# A fitted model's guesses for known or invented materials

ML-r²SCAN run on a-Sn0.52Ga0.25In0.16Al0.07O1.76 (remark: a learned potential made the glass) finished: static dielectric constant = 14
ML-r²SCAN run on a-Hf0.53Nb0.39Ti0.08O2.19 (remark: a learned potential made the glass) finished: static dielectric constant = 21
ML-r²SCAN run on amorphous Si51B34Al15 oxide (remark: a learned potential made the glass) finished: static dielectric constant = 4.0
ML-r²SCAN run on a-B0.62Ca0.22La0.16O1.39 (remark: a learned potential made the glass) finished: static dielectric constant = 10
ML-r²SCAN run on amorphous Sb71Al29 oxide (remark: a learned potential made the glass) finished: static dielectric constant = 13
ML-r²SCAN run on amorphous Hf44Sr27Al23Nb6 oxide (remark: a learned potential made the glass) finished: static dielectric constant = 15
ML-r²SCAN run on a-Sr0.59Ti0.23P0.12Mg0.06O1.41 (remark: a learned potential made the glass) finished: static dielectric constant = 13
ML-r²SCAN run on amorphous boron silicon yttrium oxynitride (Si/(B+Si+Y) = 0.34, Y/(B+Si+Y) = 0.09, N/(N+O) = 0.39) (remark: a learned potential made the glass) finished: static dielectric constant = 6.0
ML-r²SCAN run on amorphous Si38Hf28Ti23Mo11 oxide (remark: a learned potential made the glass) finished: static dielectric constant = 11
ML-r²SCAN run on a-Ta0.41Al0.32W0.27O2.31 (remark: a learned potential made the glass) finished: static dielectric constant = 11
ML-r²SCAN run on amorphous aluminum silicon oxynitride (Si/(Al+Si) = 0.48, N/(N+O) = 0.83) (remark: a learned potential made the glass) finished: static dielectric constant = 9
ML-r²SCAN run on a-N0.46C0.28Hf0.26 (2.742 g/cc) (remark: a learned potential made the glass) finished: static dielectric constant = 17
ML-r²SCAN run on amorphous Bi57Nb27Al16 oxide (remark: a learned potential made the glass) finished: static dielectric constant = 25
ML-r²SCAN run on a-Ta0.83Ti0.17O2.42 (remark: a learned potential made the glass) finished: static dielectric constant = 21
ML-r²SCAN run on amorphous hafnium aluminum oxynitride (Al/(Hf+Al) = 0.44, N/(N+O) = 0.14) (remark: a learned potential made the glass) finished: static dielectric constant = 16
ML-r²SCAN run on amorphous Si47B39Ba14 oxide (remark: a learned potential made the glass) finished: static dielectric constant = 5.6